About these data: all values are estimated by a machine-learned model of the named method and are neither calculated nor measured. Some random noise has been added.

Using ML-r2SCAN meta-GGA, we find that the segregation energy (best interface site versus semiconductor bulk, negative values favour pile-up) for the LaIr2/Si(110) heterointerface hosting a single Pd interstitial (remark: an idealized interface) is -2.3 eV.
For Pd(111) on Y2SiO5(001) with 7.3 atoms/nm² of O where the two meet (remark: not checked against measurements), the relaxed adhesion energy (work per area to split the interface, minimized over which surface keeps the impurity) at the ML-r2SCAN meta-GGA level of theory is 0.90 J/m².
With the ML-HSE06 hybrid DFT functional, the binding energy E_b (isolated defects minus complex) for neutral pair from neutral constituents for a B monovacancy next to a Sr-on-B substitution in zinc blende boron arsenide works out to 3.51 eV.
Checked the ML-HSE06 hybrid DFT association energy (isolated defects minus complex) for neutral pair from neutral constituents for the complex formed by a bismuth atom occupying an oxygen lattice site and a tellurium atom occupying an oxygen lattice site (Bi$_{\mathrm{O}}$–Te$_{\mathrm{O}}$) in IGZO (InGaZnO$_4$) (#10, ordered alloy) and got about 0.3 eV.
ML-r2SCAN meta-GGA | a substitutional Sb atom where a-La2O3 meets Si(100) (remark: an idealized interface; a learned potential made the glass) | segregation energy (dopant energy at the best interface site minus that inside the semiconductor) | -0.4 eV
ML-r2SCAN meta-GGA predicts the segregation energy (energy change on moving the dopant from inside the semiconductor to its most stable interface site) for Bi at a site normally held by Si sitting between the Ta film and the Si(110) surface (remark: an idealized interface) to be -1.40 eV.
For a system consisting of Se on the Si sublattice at the buried interface of VN-covered Si(100) (remark: an idealized interface), the ML-r2SCAN meta-GGA solute segregation energy (energy with the dopant at its preferred interface site less that with it in the semiconductor) is -2.5 eV.
With exchange and correlation described by ML-r2SCAN meta-GGA, the segregation energy (energy change on moving the dopant from inside the semiconductor to its most stable interface site) for interstitial S sitting between the V3Ge film and the SiGe(100) surface (remark: an idealized interface) is -2.61 eV.
For the binding energy (positive if they attract) (between neutral defects) of a substitutional Br impurity at the S site next to a substitutional Pd impurity at the Zn site in cubic zinc sulfide, ML-HSE06 hybrid DFT yields 1.45 eV.
Based on ML-HSE06 hybrid DFT, the complex binding energy (neutral pair from neutral constituents, positive means attraction) for the Bi-Ta pair (Bi_Si–Ta_Si) in zinc blende Si₀.₅Ge₀.₅ (an ordered alloy) is estimated at about 0.8 eV.
For the Mo(i)-V(O) associate in cubic Y2O3, the ML-HSE06 hybrid DFT binding energy (positive if they attract) (between neutral defects) is 2.0 eV.
For the (Sb<sub>Ge</sub> + F<sub>Ge</sub>) complex in Ge (germanium), the complex binding energy (> 0 is attractive) for neutral pair from neutral constituents at the ML-HSE06 hybrid DFT level of theory is 1.23 eV.
The attachment energy (one extra neutral interstitial joining a neutral cluster, positive if bound) that ML-HSE06 hybrid DFT assigns to Si-I containing interstitial Hf attached to the dopant-decorated vacancy Ge3V is 3.2 eV.
ML-r2SCAN meta-GGA bulk-to-interface transfer energy (dopant energy at the best interface site minus that in the semiconductor) for Se on the Si sublattice in the interfacial region of NiSi/SiGe(110) (remark: an idealized interface): -1.68 eV.
The ML-r²SCAN+rVV10 data give the work of adhesion (energy per area to part the interface into relaxed surfaces, leaving the impurity where the energy is lower) for the interface between RuAl(110) and baddeleyite-structured HfO2(111) containing Mg at a dose of 4.1e14 cm^-2 (remark: this method failed a lab check: a work of adhesion's change between two substrates) as 1.25 J/m².
What does ML-r²SCAN+rVV10 give for the interfacial work of separation (both surfaces relaxed, impurity retained by the one that binds it more strongly) of the Pb(001)/Pd2Si(10-11) interface after the addition of 8.2e14 atoms/cm² of N (remark: this method has passed no lab check, and failed one on pairs that react)? about 1.5 J/m².
[ML-HSE06 hybrid DFT] The binding energy (positive if they attract) (between neutral defects) for P on Sb's site next to interstitial B in zinc-blende GaSb (F-43m) is about 1.2 eV.
The attachment energy (one extra neutral interstitial joining a neutral cluster, positive if bound) obtained with ML-HSE06 hybrid DFT for the Na_i defect trapped by the vacancy-centred BV cluster in Si (elemental silicon) is 2.7 eV.
